Estimated by a model fitted to DFT

According to ML-estimated HSE06 hybrid DFT, Sc on B's site next to Ti on B's site in BN in F-43m has a binding energy (neutral defects, positive = bound) of 0.36 eV. According to ML-predicted HSE06 hybrid DFT, the complex formed by substitutional B on the Ga site and Co in an interstitial position in GaN (gallium nitride) (remark: shallow levels aren't counted) has a (+2/+1) double donor level above the valence band of 1.54 eV. At the ML-predicted HSE06 hybrid DFT level, the complex formed by N at a substitutional site and Mn in an interstitial position in Ge (germanium) shows a binding energy (N<sub>Ge</sub><sup>0</sup> + Mn<sub>i</sub><sup>+1</sup> ⇌ (N<sub>Ge</sub>-Mn<sub>i</sub>)<sup>+1</sup>, positive = bound) of 1.73 eV. At the ML-r2SCAN meta-GGA level, Y<sub>i</sub> diffusion in ordered zincblende InGaAs<sub>2</sub> (q=+1) shows a migration barrier of 1.06 eV. According to ML-r2SCAN meta-GGA, vacancy-assisted diffusion of substitutional Ca on Ga sites in GaSb (gallium antimonide) (q=-4) has a migration barrier of 2.3 eV. According to ML-predicted HSE06 hybrid DFT, interstitial H next to interstitial Li in alpha-Al2O3 in R-3c has a binding energy (H<sub>i</sub><sup>-1</sup> + Li<sub>i</sub><sup>+1</sup> ⇌ (H<sub>i</sub>-Li<sub>i</sub>)<sup>0</sup>, positive = bound) of 1.07 eV. At the estimated HSE06 hybrid DFT level, the complex formed by substitutional W on the Zr site and H in an interstitial position in m-zirconia shows a binding energy (W<sub>Zr</sub><sup>+1</sup> + H<sub>i</sub><sup>+1</sup> ⇌ (W<sub>Zr</sub>-H<sub>i</sub>)<sup>+2</sup>, positive = bound) of -0.02 eV. At the surrogate HSE06 hybrid DFT level, the complex formed by a vacancy on the Te sublattice and Co in an interstitial position in CdTe (cadmium telluride) shows a binding energy (neutral defects, positive = bound) of 0.57 eV. According to ML-HSE06 hybrid DFT, I<sub>i</sub> diffusion in bixbyite yttrium oxide (q=+1) has a migration barrier of 1.33 eV. According to ML-predicted HSE06 hybrid DFT, Ta on Hf's site next to interstitial F in HfZrO4 in Pc (an ordered alloy) has a binding energy (Ta<sub>Hf</sub><sup>-3</sup> + F<sub>i</sub><sup>-1</sup> ⇌ (Ta<sub>Hf</sub>-F<sub>i</sub>)<sup>-4</sup>, positive = bound) of 0.01 eV. At the ML-predicted r2SCAN meta-GGA level, B<sub>i</sub> diffusion in ordered crystalline IGZO (q=-1) shows a migration barrier of 1.52 eV. At the ML-predicted HSE06 hybrid DFT level, interstitial Na next to interstitial O in 4H-SiC in P63mc shows a binding energy (Na<sub>i</sub><sup>+1</sup> + O<sub>i</sub><sup>-2</sup> ⇌ (Na<sub>i</sub>-O<sub>i</sub>)<sup>-1</sup>, positive = bound) of 1.44 eV. At the ML-HSE06 hybrid DFT level, the complex formed by substitutional Ga on the Ti site and Mn in an interstitial position in rutile titanium dioxide (remark: shallow levels aren't counted) shows a (+3/+2) triple donor level above the valence band of 1.26 eV. At the ML-predicted HSE06 hybrid DFT level, Fe migration by the vacancy mechanism in ZnTe in F-43m (zinc-blende, on Zn's site, paired with a vacancy of Zn, charge -3) shows a migration barrier of 1.24 eV. At the ML-r2SCAN meta-GGA level, Ge<sub>i</sub> diffusion in zincblende zinc sulfide (q=+4) shows a migration barrier of 1.87 eV. At the ML-HSE06 hybrid DFT level, Ge on Ga's site next to interstitial Li in zinc-blende GaAs in F-43m (remark: shallow levels aren't counted) shows a (+2/0) transition level above the valence band of 1.21 eV.